double-layer Cu$_2$Te$_3$Ta$_{10}$ by ML-r²SCAN+rVV10 (remark: this method failed a lab check) -> interlayer separation energy 0.470 J m⁻²
double-layer BiTe$_2$ by ML-r²SCAN+rVV10 (remark: this method failed a lab check) -> interlayer separation energy 0.355 J m⁻²
double-layer InTe$_3$ by ML-r²SCAN+rVV10 (remark: this method failed a lab check) -> interlayer separation energy 0.363 J m⁻²
double-layer NbFe$_2$Te$_2$ by ML-r²SCAN+rVV10 (remark: this method failed a lab check) -> interlayer separation energy 0.370 J m⁻²
double-layer Zr$_5$P$_2$S$_4$ by ML-r²SCAN+rVV10 (remark: this method failed a lab check) -> interlayer separation energy 0.374 J m⁻²
bilayer AgPt2Se by ML-r²SCAN+rVV10 (remark: this method failed a lab check) -> interlayer separation energy 0.515 J m⁻²
double-layer FeTe by ML-r²SCAN+rVV10 (remark: this method failed a lab check) -> interlayer separation energy 0.324 J m⁻²
double-layer InGeS$_3$ by ML-r²SCAN+rVV10 (remark: this method failed a lab check) -> interlayer separation energy 0.247 J m⁻²
double-layer ScOBr by ML-r²SCAN+rVV10 (remark: this method failed a lab check) -> interlayer separation energy 0.213 J m⁻²
double-layer Li$_2$SeO$_3$ by ML-r²SCAN+rVV10 (remark: this method failed a lab check) -> interlayer separation energy 0.254 J m⁻²
bilayer TiNbS4 by ML-r²SCAN+rVV10 (remark: this method failed a lab check) -> interlayer separation energy 0.349 J m⁻²
bilayer WSiTe3 by ML-r²SCAN+rVV10 (remark: this method failed a lab check) -> interlayer separation energy 0.313 J m⁻²
double-layer MnSe by ML-r²SCAN+rVV10 (remark: this method failed a lab check) -> interlayer separation energy 0.350 J m⁻²
double-layer NdTe$_3$ by ML-r²SCAN+rVV10 (remark: this method failed a lab check) -> interlayer separation energy 0.376 J m⁻²
bilayer AgI by ML-r²SCAN+rVV10 (remark: this method failed a lab check) -> interlayer separation energy 0.240 J m⁻²
double-layer Sr$_2$Al$_2$Te$_5$ by ML-r²SCAN+rVV10 (remark: this method failed a lab check) -> interlayer separation energy 0.249 J m⁻²